# A fitted model's guesses (not calculations)

We ran ML-DFT (r2SCAN) on Ti6GaSn (space group Pm-3, No. 200) and found that its electronic density of states N(EF) with SO coupling is 0.9 per eV per atom.
When Y4Mg3Se (space group P-1) is calculated with ML-DFT (r2SCAN), the electronic density of states N(EF) with SO coupling is 0.7 per eV per atom.
When Y16Ti2Ge2Te8Se7 (space group P1, No. 1) is calculated with ML-DFT (r2SCAN), the electronic density of states N(EF) with SO coupling is 0.30 per eV per atom.
When Sn4WRu (space group P4/mmm, No. 123) is calculated with ML-DFT (r2SCAN), the electronic density of states N(EF) with SO coupling is 0.47 per eV per atom.